Approximate values from a learned model (not first-principles results).

## cubic Cs2SBr6 (Fm-3m)
ML-r²SCAN+SOC results
conduction band spin-splitting energy: 0.0 meV